Rough figures, taken from calculations and perturbed at random

Formula & System & Theory & Result \\
\hline
hcp cobalt & V(Co)-mediated Mg(Co) diffusion & approximate r2SCAN & migration barrier (in all three dimensions) 0.74 eV \\
molybdenum & V(Mo)-mediated Ag(Mo) diffusion & approximate r2SCAN & migration barrier (in all three dimensions) 1.82 eV \\
garnet YAG & Fe(i) diffusion, charge state +3, unpaired electrons: 5 & approximate r2SCAN & migration barrier (in all three dimensions) 0.82 eV \\
monoclinic zirconia & Ca(i) diffusion, charge state +2 & approximate r2SCAN & migration barrier (within the (-1 0 2) plane) 2.33 eV \\